| Crystal | Method | Remark | Schottky barrier Φn [eV] |
|---|---|---|---|
| Re3B/ZnO(0001) metal-semiconductor junction | ML-r2SCAN with HSE06 band edges | this method failed a lab check | -0.3 |
| LaPt2/ZnS(110) metal-semiconductor junction | ML-r2SCAN with HSE06 band edges | this method failed a lab check | 1.2 |
| WN/CdZnTe2(110) metal-semiconductor junction | ML-r2SCAN with HSE06 band edges | this method failed a lab check | 0.5 |
| SrSi/AlGaN2(10-10) metal-semiconductor junction | ML-r2SCAN with HSE06 band edges | this method failed a lab check | 1.6 |
| Ru2Si on 3C-SiC(001) | ML-r2SCAN with HSE06 band edges | this method failed a lab check | 0.6 |
| W/GaN(0001) metal-semiconductor junction | ML-r2SCAN with HSE06 band edges | this method failed a lab check | 0.7 |
| V3Rh/6H-SiC(0001) metal-semiconductor junction | ML-r2SCAN with HSE06 band edges | this method failed a lab check | 0.9 |
| VSn2 on β-Ga2O3(001) | ML-r2SCAN with HSE06 band edges | this method failed a lab check | 0.5 |
| NbB2 on InAlAs2(001) | ML-r2SCAN with HSE06 band edges | this method failed a lab check | 0.5 |
| Sc3CoC4 on O-terminated diamond(111) | ML-r2SCAN with HSE06 band edges | this method failed a lab check | 3.8 |
| CoAl/ZnO(000-1) metal-semiconductor junction | ML-r2SCAN with HSE06 band edges | this method failed a lab check | -0.1 |
| La5Si3/GaN(10-10) metal-semiconductor junction | ML-r2SCAN with HSE06 band edges | this method failed a lab check | 0.9 |
| La4Rh3 on H-terminated diamond(111) | ML-r2SCAN with HSE06 band edges | this method failed a lab check | 3.3 |
| Ni3B/Si(110) metal-semiconductor junction, with interfacial Be | ML-r2SCAN with HSE06 band edges | this method failed a lab check | 0.6 |
| Ti2N/O-terminated diamond(110) metal-semiconductor junction | ML-r2SCAN with HSE06 band edges | this method failed a lab check | 3.2 |
| LaIr2 on SiGe(110) | ML-r2SCAN with HSE06 band edges | this method failed a lab check | 0.7 |
| HfPd3/Si(110) metal-semiconductor junction, with interfacial In | ML-r2SCAN with HSE06 band edges | this method failed a lab check | 0.6 |
| WSi2/3C-SiC(100) metal-semiconductor junction | ML-r2SCAN with HSE06 band edges | this method failed a lab check | 0.5 |
| V3Pt/InAlAs2(110) metal-semiconductor junction | ML-r2SCAN with HSE06 band edges | this method failed a lab check | 0.5 |
| YPt2/AlN(000-1) metal-semiconductor junction | ML-r2SCAN with HSE06 band edges | this method failed a lab check | 1.9 |
| RhTe2/AlGaN2(000-1) metal-semiconductor junction | ML-r2SCAN with HSE06 band edges | this method failed a lab check | 3.0 |
| HfSi/CdSe(10-10) metal-semiconductor junction | ML-r2SCAN with HSE06 band edges | this method failed a lab check | -0.2 |
| WRh3/Ge(110) metal-semiconductor junction | ML-r2SCAN with HSE06 band edges | this method failed a lab check | 0.6 |
| LaIr5/4H-SiC(0001) metal-semiconductor junction | ML-r2SCAN with HSE06 band edges | this method failed a lab check | 1.4 |
| MoAl5/Si(110) metal-semiconductor junction | ML-r2SCAN with HSE06 band edges | this method failed a lab check | 0.5 |
| Nb3Ge/GaN(000-1) metal-semiconductor junction | ML-r2SCAN with HSE06 band edges | this method failed a lab check | 0.8 |
| La3In/In2AsP(001) metal-semiconductor junction | ML-r2SCAN with HSE06 band edges | this method failed a lab check | -0.4 |
| NbAu2 on Si(110) | ML-r2SCAN with HSE06 band edges | this method failed a lab check | 0.6 |
| Ta3Sn/H-terminated diamond(110) metal-semiconductor junction | ML-r2SCAN with HSE06 band edges | this method failed a lab check | 4.9 |
| VNi2/AlN(0001) metal-semiconductor junction | ML-r2SCAN with HSE06 band edges | this method failed a lab check | 2.9 |
| Pt5Ga3/Si(111) metal-semiconductor junction, with interfacial W | ML-r2SCAN with HSE06 band edges | this method failed a lab check | 0.7 |
| Sc5Pb3/Si(100) metal-semiconductor junction, with interfacial Zr | ML-r2SCAN with HSE06 band edges | this method failed a lab check | 0.1 |